Estimates for ideal, clean interfaces

formula & method & remark & work of separation [J/m²] \\
\hline
Cmce KO(110) on Fd-3m C(100) & estimated r²SCAN+rVV10 & - & 0.94 \\
cubic ScS (100) on an orthorhombic SrSnO₃ (010) substrate & estimated r²SCAN+rVV10 & this method failed a lab check: work of separation & 2.52 \\
fcc Al (100) on an orthorhombic Bi₂O₂S (011) substrate & estimated r²SCAN+rVV10 & this method failed a lab check: work of separation & 1.07 \\
cubic La₂Hf₂O₇ (110) on a monoclinic SrNb₂O₆ (010) substrate & estimated r²SCAN+rVV10 & - & 1.42 \\
R-3m RbSmO2(0001) on P42/mmc PtS(100) & estimated r²SCAN+rVV10 & - & 0.87 \\
tetragonal ZnSnP₂ (100) on a cubic BaSnO₃ (100) substrate & estimated r²SCAN+rVV10 & - & 0.88 \\
monoclinic Ga₄GeO₈ (001) on an α-SrBr₂ (001) substrate & estimated r²SCAN+rVV10 & - & 0.65 \\
tetragonal Pb₂ZrTiO₆ (110) [perovskite (100)] on an orthorhombic CsPbBr₃ (010) substrate & estimated r²SCAN+rVV10 & - & 0.94 \\
I-42d SiO2(101) on F-43m BP(110) & estimated r²SCAN+rVV10 & - & 1.9 \\
rock-salt HgPo (100) on a cubic ScAs (100) substrate & estimated r²SCAN+rVV10 & - & 0.78 \\
half-Heusler NbFeSb (110) on a cubic CsBr (110) substrate & estimated r²SCAN+rVV10 & - & 0.79 \\
cubic LaZn (110) on a trigonal CaI₂ (0001) substrate & estimated r²SCAN+rVV10 & this method failed a lab check: work of separation & 0.31 \\
NaTl-type LiGa (110) on a fcc Co (111) substrate & estimated r²SCAN+rVV10 & - & 2.89 \\
cubic ZrRh₃ (111) on a cubic Yb (110) substrate & estimated r²SCAN+rVV10 & - & 2.64 \\
tetragonal CuMnAs (100) on a hexagonal Ho (101̄1) substrate & estimated r²SCAN+rVV10 & - & 2.81 \\
rutile IrO₂ (101) on a rosiaite-type PbSb₂O₆ (112̄0) substrate & estimated r²SCAN+rVV10 & this method failed a lab check: work of separation & 1.58 \\